Estimated by a model fitted to DFT

Q: What does ML-estimated HSE give for the Co_i-Cu_i associate in o-HfO2 (space group Pca21)?
A: The complex binding energy for (Co_i-Cu_i)⁰ formed from Co_i⁻ + Cu_i⁺ (positive = bound) is 0.79 eV.